# Output of a DFT surrogate for real and hypothetical materials (not simulated directly)

crystal; symmetry; case; method; remark; result
rhombohedral MgTiO3(0001)/hexagonal MoS2(0001) heterojunction; -; -; ML-r²SCAN+rVV10 with HSE06 band edges; -; valence-band offset (film minus the substrate) -0.83 eV
rubidium chromate (Rb2CrO4); No. 139; oxygen vacancy diffusion, ion charge: -2, path: the easiest; ML-HSE06 on a learned potential's paths; -; Em 0.58 eV
a-Te-Si-As (17 at.% Si and 5 at.% As, balance Te); -; -; ML-r²SCAN+D3; a learned potential made the glass; formation energy per atom (ΔEf) 0.07 eV atom⁻¹
Mg2Au8Sb; No. 12; -; ML-r2SCAN; -; compression modulus 111 GPa
Li3ScAl7H3O15; P21; -; ML-r2SCAN; without LO-TO splitting; highest Γ-point phonon frequency 2637 1/cm
Y3NbO7; No. 1; -; ML-HSE06; -; predicted bandgap energy 4.54 eV
AgMg2GaSe4; No. 31; -; ML-r2SCAN; -; mean linear CTE at 300 K 6.7 10⁻⁶/K
cubic HoRh(110) on cubic AlSb(100), fit 2; -; -; ML-r²SCAN+rVV10; this method failed a lab check; work of interfacial separation 2.15 J/m2
Zn2Cr6PbO12; No. 18; -; ML-r²SCAN+U; -; shear modulus of elasticity 78 GPa
bilayer CaHI; -; -; ML-r²SCAN+rVV10; this method failed a lab check; interlayer separation energy 0.229 J/m2
K0.5Na0.5Nb0.5Sb0.5O3/KTa0.5Sb0.5O3, pseudomorphic on KTa0.5Sb0.5O3(001); -; -; an ML model of a dielectric-dependent hybrid + spin-orbit coupling; this method failed a lab check; valence-band offset (first layer minus the second layer) 0.15 eV
BaCo3Al8O16; No. 186; neutral oxygen vacancy (V_O), O-rich; ML-r²SCAN+U; -; defect formation enthalpy ΔHf 6.45 eV